We study Cs₄PdBr₆ [R3̄c, No. 167], whose ML-estimated band gap is 2.13 eV.